Estimated by a model fitted to DFT

With surrogate HSE06, we obtain for the N_O-Be_i pair in HfO2 (space group Pca21) a binding energy of the +1 complex of 1.1 eV.